Surrogate-model predictions

| compound | theory | remark | work of separation W_sep [J m-2] |
|---|---|---|---|
| tetragonal GeO2(100) on top of B3 AlSb(100) | ML-r2SCAN+rVV10 | - | 1.2 |
| Fm-3m ErSb(100) on Pnnm OsAs2(010) | ML-r2SCAN+rVV10 | this method failed a lab check: work of separation | 1.2 |
| CsCl-type YAg(111) on top of cubic SrS(100) | ML-r2SCAN+rVV10 | this method failed a lab check: work of separation | 1 |
| orthorhombic Ge2ON2(100) on top of trigonal AlPO4(0001) | ML-r2SCAN+rVV10 | - | 2 |
| Li(110)/MgB-terminated MgB2(10−14) interface | ML-r2SCAN+rVV10 | this method has passed no lab check, and failed one on pairs that react | 2 |
| monoclinic MoO2(010) on top of trigonal Sc2C(0001) | ML-r2SCAN+rVV10 | - | 3.9 |
| P-421c Pd4S(100) on F-43m GaAs(110) | ML-r2SCAN+rVV10 | this method failed a lab check: work of separation | 2.1 |
| tetragonal Pt2Si(101) on top of face-centered cubic Pt(100) | ML-r2SCAN+rVV10 | - | 3.4 |
| body-centered cubic W(111) on top of L12 VRh3(110) | ML-r2SCAN+rVV10 | - | 6.1 |
| tetragonal YB4(110) on top of cubic PbTiO3(100) | ML-r2SCAN+rVV10 | this method failed a lab check: work of separation | 2.8 |
| Pd(001)/MgB2(10−11) interface | ML-r2SCAN+rVV10 | this method has passed no lab check, and failed one on pairs that react | 3.9 |
| orthorhombic AlGaN2(110) [wurtzite (10-10)] on top of tetragonal RbAlF4(100) | ML-r2SCAN+rVV10 | - | 1.3 |
| orthorhombic PtGe(011) on top of hexagonal Ho(10-10) | ML-r2SCAN+rVV10 | - | 3.7 |
| Pm-3n Nb3Sn(100) on Fm-3m YB12(100) | ML-r2SCAN+rVV10 | - | 5.1 |
| I-42m Cu2ZnGeSe4(103) on C2/c SnNb2O6(100) | ML-r2SCAN+rVV10 | - | 0.4 |
| hexagonal Ta2AlC(0001) on top of cubic ZnSe(110) | ML-r2SCAN+rVV10 | this method failed a lab check: work of separation | 2.4 |